Machine-learning estimates, not calculations

surrogate r²SCAN+rVV10 run on FeP2(101)/Gd3GaO6(110) junction finished: work of separation W_sep = 1.21 J/m2
surrogate r²SCAN+rVV10 run on Sn(100)/KCl(110) (rock salt structure) interface (remark: this method failed a lab check: a work of adhesion's change between two substrates) finished: work of separation W_sep = 0.31 J/m2